ScFeCuV₅ in Imm2, orthorhombic; ML-DFT (r2SCAN); Poisson ratio 0.328